Estimated by a model fitted to DFT

## Ti2AlC (0001) (P6_3/mmc) deposited on AlB2 (0001) (P6/mmm)
surrogate r2SCAN+rVV10 results
work of separation: 7.2 J/m²

## Ti3Al (0001) (P6_3/mmc) deposited on ScAl3 (111) (Pm-3m)
surrogate r2SCAN+rVV10 results
work of separation: 3.7 J/m²

## RbNdS2 (0001) (R-3m) deposited on YVO4 (100) (I4_1/amd)
surrogate r2SCAN+rVV10 results
work of separation: 0.3 J/m²

## Ti3AlN (100) (Pm-3m) deposited on Bi (0001) (R-3m)
surrogate r2SCAN+rVV10 results
work of separation: 1.1 J/m²

## R-3 Pd20Te7(11-20) on Pm-3m LiTl(110)
surrogate r2SCAN+rVV10 results
work of separation: 1.9 J/m²

## Sr2Nb5O9 (001) (P4/mmm) deposited on V3B2 (100) (P4/mbm)
surrogate r2SCAN+rVV10 results
work of separation: 3 J/m²

## Ta2Si (101) (I4/mcm) deposited on Ta2Ni (101) (I4/mcm)
surrogate r2SCAN+rVV10 results
work of separation: 6.6 J/m²

## Fm-3m YP(100) on I4/mcm Mo2B(001)
surrogate r2SCAN+rVV10 results
work of separation: 3.3 J/m²

## TiO (001) (C2/m) deposited on MnF2 (101) (P4_2/mnm)
surrogate r2SCAN+rVV10 results
remark: this method failed a lab check: work of separation
work of separation: 2 J/m²

## Ta2C (01-11) (P-3m1) deposited on LaSF (001) (P4/nmm)
surrogate r2SCAN+rVV10 results
remark: this method failed a lab check: work of separation
work of separation: 1.4 J/m²

## Fm-3m Ir2P(100) on Pmc21 AlInN2(100) [wurtzite (11-20)]
surrogate r2SCAN+rVV10 results
remark: this method failed a lab check: work of separation
work of separation: 3.1 J/m²

## Pm-3m TiTc(110) on Im-3m Mo(110)
surrogate r2SCAN+rVV10 results
work of separation: 6.4 J/m²

## P-6m2 MoC(11-20) on P6/mmm CoSn(20-21)
surrogate r2SCAN+rVV10 results
work of separation: 3.3 J/m²

## TaIr3 (111) (Pm-3m) deposited on YPt2 (111) (Fd-3m)
surrogate r2SCAN+rVV10 results
work of separation: 4.5 J/m²

## AlB2 (10-11) (P6/mmm) deposited on PdAs2 (110) (Pa-3)
surrogate r2SCAN+rVV10 results
work of separation: 1.9 J/m²

## AgBr (110) (Fm-3m) deposited on SrTiO3 (100) (Pm-3m)
surrogate r2SCAN+rVV10 results
work of separation: 0.7 J/m²